Machine-learning estimates for real and hypothetical materials (not calculations):

| Formula | Space group | System | Functional | Result |
|---|---|---|---|---|
| orthorhombic Ca2MgP2 | Ibam, orthorhombic | - | ML-r2SCAN | hole mass 0.60 m0 |
| AuNbWO6 | P-31c | - | ML-r2SCAN | hole mass 1.05 m0 |
| Ti4WO11 | P21/m | - | ML-r²SCAN+rVV10 | hole mass 3.14 m0 |
| triclinic BrH11I2OTe15 | P-1, triclinic | - | ML-r²SCAN+rVV10 | hole mass 1.44 m0 |
| monoclinic Ac2AuRb3S4 | P2_1/m, monoclinic | - | ML-r2SCAN | hole mass 1.34 m0 |
| Ba3P2O8 | R-3m | - | ML-r2SCAN | hole mass 3.6 m0 |
| triclinic H19In2N3Se13 | P-1, triclinic | - | ML-r²SCAN+rVV10 | hole mass 5.0 m0 |
| monoclinic Al4CaTe8Zn | C2, monoclinic | carriers: holes | ML-HSE06 with spin-orbit coupling where it matters, averaged at 300 K, over all directions | average hole effective mass (HSE06) 0.80 m0 |
| monoclinic Cr2In2O7 | C2/m, monoclinic | - | ML-r²SCAN+U | hole mass 4.4 m0 |
| tetragonal AlCu2GaS4 | I-4, tetragonal | - | ML-HSE06 with spin-orbit coupling where it matters, averaged at 300 K, over all directions | average hole effective mass (HSE06) 1.16 m0 |
| Ba4CrInSe5S2 | P4/mmm | - | ML-r²SCAN+rVV10 | hole mass 1.25 m0 |
| monoclinic CoCrO8ReSr | C2, monoclinic | - | ML-r²SCAN+U | hole mass 6.0 m0 |
| Co2CrTi3(PO4)6 | R3 | - | ML-r²SCAN+U | hole mass 19.9 m0 |
| AgH3C8SN6 | Fddd | - | ML-r²SCAN+rVV10 | hole mass 3.9 m0 |
| trigonal Be2Bi4Mg4Se5Te7 | P3m1, trigonal | - | ML-r²SCAN+rVV10 | hole mass 0.49 m0 |
| monoclinic F3K2 | C2/m, monoclinic | - | ML-r2SCAN | hole mass 14.8 m0 |
| orthorhombic C2N4SrZn | Pbca, orthorhombic | - | ML-r2SCAN | hole mass 3.4 m0 |
| tetragonal ClCrFO2V | I4/m, tetragonal | - | ML-r²SCAN+U | hole mass 8.0 m0 |
| monoclinic In8S3SeTe8 | P2_1/c, monoclinic | - | ML-r²SCAN+rVV10, without spin-orbit coupling, averaged at 300 K, over all directions | mean hole effective mass mh* 1.30 m0 |
| orthorhombic O5STi | Pmmn, orthorhombic | - | ML-r2SCAN | hole mass 2.45 m0 |
| Sr3Bi3N5 | P-1 | - | ML-r2SCAN | hole mass 1.45 m0 |
| monoclinic Al2Ga2O8Ti | C2/m, monoclinic | - | ML-r2SCAN | hole mass 3.6 m0 |
| monoclinic Br14GeNa6Sn3 | C2/m, monoclinic | - | ML-r²SCAN+rVV10 | hole mass 1.09 m0 |
| Cu2Fe3V(AsO4)6 | C2/c | - | ML-r²SCAN+U | hole mass 10.5 m0 |
| triclinic C26H24Bi2NiO2Cr4 | P-1, triclinic | - | ML-r²SCAN+rVV10 | hole mass 15.9 m0 |
| NaTl3B4S14 | P-1 | - | ML-r2SCAN | hole mass 2.76 m0 |
| LiCr(CO3)2 | R-3 | - | ML-r2SCAN | hole mass 4.8 m0 |
| hexagonal AuLa3Se7Zn | P6_3, hexagonal | - | ML-r²SCAN+rVV10 | hole mass 1.31 m0 |
| hexagonal Rh2S6Se3SiSnZn2 | P6_3/m, hexagonal | - | ML-r²SCAN+rVV10 | hole mass 1.77 m0 |
| Ac2O3 | P21/m | - | ML-r²SCAN+rVV10 | hole mass 2.53 m0 |
| YSbO4 | P21/c | - | ML-r2SCAN | hole mass 3.5 m0 |
| Cs2TlSbS4 | Pnma | - | ML-r²SCAN+rVV10 | hole mass 2.32 m0 |